At the ML-HSE level, F<sub>2</sub>Gd<sub>2</sub>O<sub>9</sub>Rb<sub>2</sub>Te<sub>3</sub> in Cm shows an ion-clamped dielectric constant of 3.10.
At the ML-HSE level, Ni2YZn2TaO8 in P4/mmm shows an ion-clamped dielectric constant of 4.22.
At the ML-r2SCAN and HSE06 level, F<sub>6</sub>GdK<sub>3</sub> in P2<sub>1</sub>/c shows an ion-clamped dielectric constant of 1.91.
According to ML-r2SCAN+U and HSE06, LiO<sub>6</sub>Si<sub>2</sub>Sn in C2/c has an ion-clamped dielectric constant of 3.10.
At the ML-HSE06, on the structure from r2SCANh level, KBaP3O9·3H2O in P-1 shows an optical dielectric constant ε<sub>∞</sub> calculated with HSE06 of 2.27.
At the ML-HSE level, BaO<sub>8</sub>P<sub>2</sub>Zr in P3 shows an ion-clamped dielectric constant of 2.79.
According to ML-HSE, K4CuV5O15F in P4 has an ion-clamped dielectric constant of 3.23.
At the ML-HSE level, FeGaMn<sub>2</sub>O<sub>6</sub> in P1 shows an ion-clamped dielectric constant of 5.79.
At the ML-r²SCAN level, HgO<sub>2</sub>Sr in R-3m shows a r2SCAN electronic dielectric constant of 3.51.
According to ML-HSE, barite (barium sulfate) has an ion-clamped dielectric constant of 2.65.
According to ML-r²SCAN, In<sub>2</sub>O<sub>6</sub>PtZn in R3 has an ion-clamped dielectric constant of 5.62.
According to ML-r²SCAN, Li<sub>3</sub>Mn<sub>2</sub>N<sub>6</sub>YZr<sub>2</sub> in P2<sub>1</sub>/m has a r2SCAN electronic dielectric constant of 8.8.
According to ML-r²SCAN, InO<sub>6</sub>Sc<sub>3</sub> in Cmc2<sub>1</sub> has a r2SCAN electronic dielectric constant of 4.66.
At the ML-HSE level, Ca<sub>4</sub>OSb<sub>2</sub> in I4/mmm shows an ion-clamped dielectric constant of 7.55.
At the ML-r²SCAN level, Sr2C3 in C2/m shows a r2SCAN electronic dielectric constant of 6.11.
According to ML-HSE, Cs<sub>3</sub>F<sub>13</sub>K<sub>2</sub>NiW in Pmm2 has an ion-clamped dielectric constant of 2.11.